{"compound": "Ge2Li4MgN6Sr2", "space_group": "C2/m", "system": "vacant nitrogen site (Va_{N}), in the growth that favours it most", "method": "ML-r²SCAN with HSE06 band edges", "remark": "further charges may be stable", "defect formation energy E^f for a mid-gap Fermi level [eV]": 1.24}
{"compound": "BaLa2O4", "space_group": "Fd-3m", "system": "vacant oxygen site (Va_{O}), in the growth that favours it most", "method": "ML-r²SCAN with HSE06 band edges", "remark": "further charges may be stable", "defect formation energy E^f for a mid-gap Fermi level [eV]": -1.00}
{"compound": "CsGaTe2", "space_group": "I-42d", "system": "Zn on Ga's site", "method": "an ML model of the study of a defect (r²SCAN, against HSE06's band edges, with one trapped carrier's self-interaction removed)", "remark": "further charges may be stable", "defect formation energy E_f (EF at midgap, most favorable chemical potentials) [eV]": -0.02}
{"compound": "In2K2O6Pb", "space_group": "Cmcm", "system": "substitutional nitrogen on the oxygen site (N_{O}), in the growth that favours it most", "method": "ML-r²SCAN with HSE06 band edges", "remark": "further charges may be stable", "defect formation energy E^f for a mid-gap Fermi level [eV]": 4.46}
{"compound": "Cu2ZnSiTe3S", "space_group": "Cm", "system": "P on Si's site", "method": "an ML model of the study of a defect (r²SCAN, against HSE06's band edges)", "remark": "further charges may be stable", "defect formation energy E_f (EF at midgap, most favorable chemical potentials) [eV]": 1.90}
{"compound": "In2P4SnZn", "space_group": "I-42m", "system": "hydrogen at an interstitial site (H_{i}), in the growth that favours it most", "method": "ML-r²SCAN with HSE06 band edges", "remark": "further charges may be stable", "defect formation energy E^f for a mid-gap Fermi level [eV]": 1.43}
{"compound": "CaMgSe2", "space_group": "I-42d", "system": "calcium self-interstitial (Ca_{i}), in the growth that favours it most", "method": "ML-r²SCAN with HSE06 band edges", "remark": "further charges may be stable", "defect formation energy E^f for a mid-gap Fermi level [eV]": 0.25}
{"compound": "Ag2BeSnSe4", "space_group": "I-4", "system": "Co on Sn's site, in the growth that favours it most", "method": "ML-r²SCAN+rVV10 with HSE06 band edges", "remark": "further charges may be stable", "defect formation energy E^f for a mid-gap Fermi level [eV]": 1.13}
{"compound": "AgCs3Cu2STe2", "space_group": "Cmcm", "system": "substitutional nickel on the copper site (Ni_{Cu})", "method": "an ML model of the study of a defect (r²SCAN, against HSE06's band edges)", "remark": "further charges may be stable", "defect formation energy E_f (EF at midgap, most favorable chemical potentials) [eV]": 0.80}
{"compound": "AlBiScTe3", "space_group": "R-3m", "system": "substitutional zinc on the aluminum site (Zn_{Al}), in the growth that favours it most", "method": "ML-r²SCAN+rVV10 with HSE06 band edges", "remark": "further charges may be stable", "defect formation energy E^f for a mid-gap Fermi level [eV]": 0.03}
{"compound": "BBa3Br3O3", "space_group": "P-1", "system": "hydrogen at an interstitial site (H_{i})", "method": "an ML model of the study of a defect (r²SCAN+rVV10, against HSE06's band edges)", "remark": "further charges may be stable", "defect formation energy E_f (EF at midgap, most favorable chemical potentials) [eV]": 1.34}
{"compound": "CVO3", "space_group": "R-3", "system": "V vacancy, in the growth that favours it most", "method": "ML-r²SCAN with HSE06 band edges", "remark": "further charges may be stable", "defect formation energy E^f for a mid-gap Fermi level [eV]": 0.92}